We used a machine-learned model to estimate what the named method would give for every value below; these are not calculations or measurements. Some random noise has been added.

Using surrogate r²SCAN, we find that the segregation energy (best interface site versus semiconductor bulk, negative values favour pile-up) for one Zn atom in place of a host Si atom at the interface that SiGe (110) forms with ErZn$_{12}$ (remark: an idealized interface) is about -1.2 eV.
For reference, the surrogate r²SCAN interfacial segregation energy (energy at the preferred interface site, taking the semiconductor interior as zero) for the N_i defect at the interface of Si (100) with an overlayer of Al$_{0.6}$Ti$_{0.4}$O$_{1.7}$ (remark: an idealized interface; a learned potential made the glass) is -0.9 eV.
System: the Hf$_{5}$Ge$_{3}$/Si (111) heterointerface hosting Cr at an interstitial site (remark: an idealized interface); functional: surrogate r²SCAN; minimum segregation energy (interface minus semiconductor interior, at the most favourable site): -2.7 eV.
Checked the surrogate r²SCAN minimum segregation energy (interface minus semiconductor interior, at the most favourable site) for interstitial Na in the interfacial region of TiAl (L10)/Ge (111) (remark: an idealized interface) and got -0.6 eV.
According to surrogate r²SCAN, the segregation energy (dopant energy at the best interface site minus that inside the semiconductor) for one S atom in place of a host Si atom where ZrIr$_{2}$ meets Si (100) (remark: an idealized interface) equals about -2.3 eV.
Surrogate r²SCAN | an interface between Ca$_{0.8}$Ge$_{0.2}$O$_{1.2}$ and SiGe (100) containing the Cr interstitial (remark: an idealized interface; a learned potential made the glass) | dopant segregation energy (positive if the dopant prefers the semiconductor interior to every interface site) | about -1.6 eV
Here the interface segregation energy for the Zn_Si substitutional defect at the interface between La$_{2}$O$_{3}$ and Si (100) (remark: an idealized interface; a learned potential made the glass) is given by surrogate r²SCAN as -0.1 eV.
The surrogate r²SCAN number for the segregation energy (final minus initial energy as the dopant leaves the semiconductor interior for the best interface site) of Ga on a host lattice site at the plane of contact between V$_{3}$B$_{2}$ and Si (111) (remark: an idealized interface) is -1.3 eV.
What does surrogate r²SCAN give for the segregation energy (minimum dopant energy over interface sites minus its energy within the semiconductor) of the Hf$_{3}$Si$_{2}$/Ge (111) heterointerface hosting substitutional Sn on the Ge site (remark: an idealized interface)? about -0.6 eV.
Density functional theory with surrogate r²SCAN puts the interface segregation energy (lowest-energy interface site minus semiconductor bulk site) for the VGe$_{2}$/Si (110) interface with interstitial Ta (remark: an idealized interface) at -2.6 eV.
